Estimates from a network trained on simulations for possibly hypothetical materials.

Calculations on BiMg3O5 (space group Pnnm) with ML-r²SCAN, with HSE06's ε∞ yield a total (electronic + ionic) dielectric constant of 15.0.